- Bi2Hg3Rb6Sb2S12 (I-4): ML-DFT-r2SCAN mh* along c 1.67 m_e
- LaO2H2Cl (P21/m): ML-DFT-r2SCAN mh* along c 1.54 m_e
- Sn2PO4Br (Ama2): ML-DFT-r2SCAN mh* along c 0.72 m_e
- ScMgAsO4 (Imma): ML-r²SCAN+U mh* along c 2.44 m_e
- MoZrMgO6 (C2/c): ML-DFT-r2SCAN mh* along c 1.69 m_e
- Zn6CaGeSe4S4 (P212121): ML-r²SCAN+rVV10 mh* along c 2.47 m_e
- Sn5Mg5Rb2K3Cs5 (P-1): ML-DFT-r2SCAN mh* along c 3.8 m_e
- HgSrGeSe4 (Ama2): ML-r²SCAN+rVV10 mh* along c 0.95 m_e
- MgRb2Te2 (Ibam): ML-r²SCAN+rVV10 mh* along c 1.14 m_e
- PbK6Br8 (R-3): ML-r²SCAN+rVV10 mh* along c 8.1 m_e
- LaCdAsO (P4/nmm): ML-DFT-r2SCAN mh* along c 1.73 m_e
- CuY2KS4 (Cmcm): ML-DFT-r2SCAN mh* along c 1.59 m_e
- TiTaP3O12 (R3c): ML-DFT-r2SCAN mh* along c 5.0 m_e
- CsAs2O (Pnna): ML-DFT-r2SCAN mh* along c 2.51 m_e
- Dy2SnS5 (Pnma): ML-DFT-r2SCAN mh* along c 1.15 m_e
- TlNbPuLiS5 (Imm2): ML-DFT-r2SCAN mh* along c 6.2 m_e